These calculated values have been blurred a little, so none is exact

At the approximate HSE06 hybrid DFT level, Si on Ga's site next to interstitial H in wurtzite GaN (P63mc) shows an association energy (Si_{Ga}⁺¹ + H_{i}⁺¹ ⇌ (Si_{Ga}-H_{i})⁺², positive means attraction) of -0.73 eV.